Estimated by a model fitted to DFT

hexagonal GaN, substitutional barium impurity at the gallium site neighboring a substitutional fluorine impurity at the nitrogen site (Ba$_{\mathrm{Ga}}$–F$_{\mathrm{N}}$) by ML-predicted HSE06 → binding energy (positive if they attract) (Ba_Ga(0) + F_N(+2) → Ba_Ga–F_N(+2)) 1.3 eV
zinc-blende InP, substitutional arsenic impurity at the indium site neighboring a substitutional germanium impurity at the indium site (As$_{\mathrm{In}}$–Ge$_{\mathrm{In}}$) by ML-estimated HSE06 → binding energy (positive if they attract) (Fermi level at mid-gap) -0.11 eV
monoclinic ZrHfO$_4$ (Pc, no. 7), substitutional copper impurity at the zirconium site neighboring a substitutional lanthanum impurity at the hafnium site (Cu$_{\mathrm{Zr}}$–La$_{\mathrm{Hf}}$), alloy in an ordered configuration by estimated HSE06 → binding energy (positive if they attract) (Cu_Zr(-3) + La_Hf(-1) → Cu_Zr–La_Hf(-4)) -0.06 eV
sapphire (Al$_2$O$_3$), substitutional germanium impurity at the aluminum site neighboring a copper interstitial defect (Ge$_{\mathrm{Al}}$–Cu$_{\mathrm{i}}$) by ML-HSE06 → binding energy (positive if they attract) (between neutral defects) 3.66 eV
tetragonal TiSrO$_3$, substitutional boron impurity at the strontium site neighboring a substitutional beryllium impurity at the titanium site (B$_{\mathrm{Sr}}$–Be$_{\mathrm{Ti}}$) by ML-HSE06 → binding energy (positive if they attract) (B_Sr(+2) + Be_Ti(0) → B_Sr–Be_Ti(+2)) 0.53 eV
wurtzite AlN, substitutional phosphorus impurity at the nitrogen site neighboring a substitutional tantalum impurity at the aluminum site (P$_{\mathrm{N}}$–Ta$_{\mathrm{Al}}$) by ML-HSE06 → binding energy (positive if they attract) (P_N(0) + Ta_Al(+1) → P_N–Ta_Al(+1)) 0.46 eV
h-BN (P63/mmc), Sn on B's site next to Sr on B's site by surrogate HSE06 → binding energy (positive if they attract) (Sn_B(+1) + Sr_B(+1) → Sn_B–Sr_B(+2)) 0.51 eV
baddeleyite (ZrO$_2$), substitutional silicon impurity at the zirconium site neighboring a manganese interstitial defect (Si$_{\mathrm{Zr}}$–Mn$_{\mathrm{i}}$) by ML-HSE06 (remark: shallow levels aren't counted) → transition level above valence band (+2/+1) 2.72 eV
rhombohedral AlLaO$_3$, substitutional arsenic impurity at the oxygen site neighboring a substitutional nitrogen impurity at the oxygen site (As$_{\mathrm{O}}$–N$_{\mathrm{O}}$) by estimated HSE06 (remark: shallow levels aren't counted) → transition level above valence band (+8/+6) 0.35 eV
4H-SiC (P6$_3$mc, no. 186), carbon-vacancy-assisted migration of carbon-site calcium, doubly positive by estimated HSE06 → migration barrier 4.87 eV
zircon-type HfSiO$_4$, substitutional titanium impurity at the hafnium site neighboring a substitutional zinc impurity at the silicon site (Ti$_{\mathrm{Hf}}$–Zn$_{\mathrm{Si}}$) by estimated HSE06 → binding energy (positive if they attract) (between neutral defects) 0.53 eV
bixbyite Y$_2$O$_3$, substitutional tantalum impurity at the yttrium site neighboring a missing oxygen atom (Ta$_{\mathrm{Y}}$–v$_{\mathrm{O}}$) by surrogate HSE06 (remark: shallow levels aren't counted) → transition level above valence band (0/-1) 5.16 eV